Surrogate-model predictions

Q: What does estimated r2SCAN+rVV10 give for a tetragonal Nb₃B₂(100)/tetragonal Mo₅Si₃(101) stack?
A: The separation work is 4.74 J m-2.

Q: What does estimated r2SCAN+rVV10 give for Sn(100) bonded to LiYF₄(101) (remark: this method failed a lab check: a work of adhesion's change between two substrates)?
A: The ideal work of separation (W_sep) is 0.28 J m-2.

Task: estimate the estimated r2SCAN+rVV10 result for a hexagonal Tc(101̄0)/cubic Ta(110) stack.
Answer: separation work 5.52 J m-2

Q: What does estimated r2SCAN+rVV10 give for a hexagonal Nb₃S₄(112̄0)/InSe(0001) (P6₃/mmc) stack (remark: this method failed a lab check: work of separation)?
A: The separation work is 0.23 J m-2.